LaAu4Ga (P6/mmm) was studied in ML-DFT-r2SCAN, where its imaginary dielectric function ε$_{2}$ (interband only) at 5 eV equals 6.72.
SrZrRh$_{6}$B$_{4}$ (Pmmm) was studied in ML-DFT-r2SCAN, where its cohesion energy equals 6.08 eV per atom.
Nb$_{2}$NiP (P2$_{1}$/m) was studied in ML-DFT-r2SCAN, where its average imaginary part of the interband relative permittivity (800–2500 nm) equals 34.5.
Within ML-DFT-r2SCAN, La$_{2}$Ru$_{3}$Au$_{9}$P$_{7}$ (P$\bar{6}$) is found to have a C$_{11}$ of 197 GPa.
Within ML-DFT-r2SCAN, LiScTa$_{12}$W (Ama2) is found to have an imaginary dielectric function ε$_{2}$ (interband only) at 5 eV of 13.1.
Mn$_{3}$NiIr$_{3}$ (P4/mmm) was studied in ML-DFT-r2SCAN, where its longitudinal sound velocity equals 5.15 km s⁻¹.
Ra$_{2}$CuUS$_{6}$ (I4/m) (calculated at 300 K) was studied in ML-DFT-r2SCAN, where its median phonon group velocity (heat-carrying modes) equals 1.66 km s⁻¹.
MgY3S4 (I4/mmm) was studied in ML-DFT-r2SCAN, where its reflectance at the dip equals 8.9 %.